# Values estimated by a neural network for known or invented materials

Task: estimate the ML-r²SCAN result for the strontium calcium magnesium fluoride SrCa2MgF8 (P2/m, monoclinic) (remark: without LO-TO splitting).
Answer: highest-frequency Γ mode without LO–TO splitting 470 cm^-1

Q: What does ML-r2SCAN+rVV10 give for the lithium calcium indium arsenide LiCa4InAs4 (P2_1, monoclinic) (remark: without LO-TO splitting)?
A: The highest-frequency Γ mode without LO–TO splitting is 330 cm^-1.